Formula	Functional	Remark	Formation energy [eV atom⁻¹]
amorphous Si57Ti33Sc10 oxynitride with 21% N	ML-r2SCAN	a learned potential made the glass	-2.6